Estimated by a model fitted to DFT

1. cubic ScNiBi(110) covered by cubic YbHg(111): ML-r²SCAN+rVV10 (remark: this method failed a lab check: work of separation) ideal work of separation (W_sep) 1.94 J/m2
2. Cu(001) on Al-ended Nb2AlC(0001) (211 MAX structure): ML-r²SCAN+rVV10 (remark: this method has passed no lab check, and failed one on pairs that react) separation work 3.66 J/m2
3. orthorhombic silver metagermanate (001) covered by hexagonal Pd2Ge(10-10): ML-r²SCAN+rVV10 (remark: this method failed a lab check: work of separation) ideal work of separation (W_sep) 2.11 J/m2
4. Pm-3m ZrRh3(111) on F-43m InSb(111)A: ML-r²SCAN+rVV10 (remark: this method failed a lab check: work of separation) ideal work of separation (W_sep) 2.58 J/m2
5. fcc rhodium(111) covered by monoclinic Nb6C5(021): ML-r²SCAN+rVV10 ideal work of separation (W_sep) 3.99 J/m2
6. S-terminated 211 MAX-structured Ti2SC(0001) with a CuZn(110) overlayer: ML-r²SCAN+rVV10 (remark: this method has passed no lab check, and failed one on pairs that react) separation work 1.4 J/m2
7. cubic ScAuSn(100) covered by cubic neodymium monoselenide (100): ML-r²SCAN+rVV10 (remark: this method failed a lab check: work of separation) ideal work of separation (W_sep) 1.33 J/m2
8. hexagonal indium nitride (11-20) covered by cubic scandium fluoride (110): ML-r²SCAN+rVV10 ideal work of separation (W_sep) 1.13 J/m2
9. orthorhombic zinc monoantimonide (010) covered by tetragonal neodymium oxybromide (001): ML-r²SCAN+rVV10 ideal work of separation (W_sep) 0.2 J/m2
10. cubic Sr3SnO(100) covered by cubic Mo3Ga(111): ML-r²SCAN+rVV10 ideal work of separation (W_sep) 2.25 J/m2
11. cubic actinium dihydride (111) covered by hexagonal Ta2GaC(0001): ML-r²SCAN+rVV10 ideal work of separation (W_sep) 2.33 J/m2
12. orthorhombic strontium pyroniobate (010) covered by hexagonal Sc5Si3(10-10): ML-r²SCAN+rVV10 (remark: this method failed a lab check: work of separation) ideal work of separation (W_sep) 2.41 J/m2
13. CsCl-type thorium monotelluride (110) covered by tetragonal Zr3Te(110): ML-r²SCAN+rVV10 ideal work of separation (W_sep) 2.35 J/m2
14. orthorhombic lanthanum scandate (100) covered by cubic cadmium sulfide (110): ML-r²SCAN+rVV10 ideal work of separation (W_sep) 1.14 J/m2
15. cubic niobium-germanium(100) covered by fcc copper(111): ML-r²SCAN+rVV10 ideal work of separation (W_sep) 3.3 J/m2
16. tetragonal zirconium monosulfide (001) covered by orthorhombic molybdenum diphosphide (010): ML-r²SCAN+rVV10 ideal work of separation (W_sep) 1 J/m2
17. rock salt-structured lithium chloride (110) with a Cu3Au(111) overlayer: ML-r²SCAN+rVV10 (remark: this method failed a lab check: a work of adhesion's change between two substrates) separation work 0.44 J/m2
18. R-3m PtCoO2(01-12) on Pnma Pt2Ge3(100): ML-r²SCAN+rVV10 ideal work of separation (W_sep) 2.21 J/m2
19. cubic yttrium monoselenide (100) covered by cubic yttrium hexaboride (111): ML-r²SCAN+rVV10 ideal work of separation (W_sep) 1.09 J/m2
20. trigonal dititanium oxide (10-10) covered by orthorhombic cobalt monoboride (110): ML-r²SCAN+rVV10 ideal work of separation (W_sep) 5.49 J/m2
21. tetragonal Zr3GeO8(001) covered by orthorhombic Ta5B6(010): ML-r²SCAN+rVV10 (remark: this method failed a lab check: work of separation) ideal work of separation (W_sep) 1.64 J/m2
22. rhombohedral calcium cyanamide (01-12) covered by orthorhombic V2MoO8(010): ML-r²SCAN+rVV10 ideal work of separation (W_sep) 1.14 J/m2
23. R-3m Bi(01-12) on P42/mnm SnO2(110): ML-r²SCAN+rVV10 (remark: this method failed a lab check: work of separation) ideal work of separation (W_sep) 1.1 J/m2
24. tetragonal iron palladium (101) covered by rhombohedral diyttrium carbide (0001): ML-r²SCAN+rVV10 ideal work of separation (W_sep) 3.27 J/m2
25. rhombohedral RbSmO2(10-14) covered by monoclinic Ni3Sn4(20-1): ML-r²SCAN+rVV10 (remark: this method failed a lab check: work of separation) ideal work of separation (W_sep) 0.88 J/m2
26. cubic ScPtSb(110) covered by tetragonal Nb5Te4(100): ML-r²SCAN+rVV10 (remark: this method failed a lab check: work of separation) ideal work of separation (W_sep) 1 J/m2
27. cubic platinum diphosphide (100) covered by orthorhombic zirconium monosilicide (010): ML-r²SCAN+rVV10 (remark: this method failed a lab check: work of separation) ideal work of separation (W_sep) 2.01 J/m2
28. orthorhombic tetraindium triselenide (010) covered by tetragonal actinium oxybromide (001): ML-r²SCAN+rVV10 ideal work of separation (W_sep) 0.22 J/m2
29. cubic tin telluride (110) covered by perovskite gadolinium orthogallate (100): ML-r²SCAN+rVV10 ideal work of separation (W_sep) 0.49 J/m2
30. tetragonal CdZnTe2(001) [zincblende (100)] covered by orthorhombic chrome carbide (001): ML-r²SCAN+rVV10 (remark: this method failed a lab check: work of separation) ideal work of separation (W_sep) 1.73 J/m2
31. fcc silver(100) covered by perovskite Ti3AlC(110): ML-r²SCAN+rVV10 ideal work of separation (W_sep) 3.13 J/m2
32. hexagonal molybdenum diselenide (0001) covered by WC-type zirconium monotelluride (11-20): ML-r²SCAN+rVV10 (remark: this method failed a lab check: work of separation) ideal work of separation (W_sep) 0.4 J/m2